Rough figures, taken from calculations and perturbed at random

approximate hybrid DFT (HSE06) run on α-quartz SiO2 (P3221, trigonal), pair made of a Zr atom occupying a Si lattice site and the O self-interstitial finished: (2+/+) thermodynamic transition level above the valence band edge = 0.87 eV
approximate hybrid DFT (HSE06) run on monoclinic HfO2, pair made of a Lu atom occupying a Hf lattice site and a Mg atom occupying a Hf lattice site (remark: the host may rearrange around Lu_Hf–Mg_Hf(0); the host may rearrange around Lu_Hf–Mg_Hf(-1)) finished: (0/−) thermodynamic transition level above the valence band edge = 0.62 eV
approximate hybrid DFT (HSE06) run on HfZrO4 (Pc, monoclinic), pair made of an Al atom occupying a Hf lattice site and a C atom occupying an O lattice site, compositionally ordered alloy finished: binding energy Eb (> 0 is attractive) for neutral defects = 2.95 eV
approximate hybrid DFT (HSE06) run on Si-I, pair made of substitutional Bi and substitutional P finished: (2+/+) thermodynamic transition level above the valence band edge = 0.96 eV
approximate hybrid DFT (HSE06) run on alpha-GaN, pair made of a Be atom occupying a Ga lattice site and an In atom occupying a Ga lattice site finished: (0/−) thermodynamic transition level above the valence band edge = 0.62 eV
approximate hybrid DFT (HSE06) run on α-Al2O3 (R-3c), N on O's site next to a vacancy of Al (remark: N_O–v_Al can rearrange into a lower defect; v_Al can rearrange into a lower defect) finished: binding energy Eb (> 0 is attractive) for EF = Ev + Eg/2 = -0.77 eV